Rough figures, taken from calculations and perturbed at random

With approximate HSE06, we obtain for the H_i-N_i complex in monoclinic HfO2 in P21/c (remark: H_i–N_i(-2) can rearrange into a lower defect; the host may rearrange around H_i–N_i(-2); H_i–N_i can rearrange into a lower defect; N_i(-3) can rearrange into a lower defect; the host may rearrange around N_i(-3); N_i can rearrange into a lower defect) a binding energy (positive if they attract) (H_i(+1) + N_i(-3) → H_i–N_i(-2)) of 1.75 eV.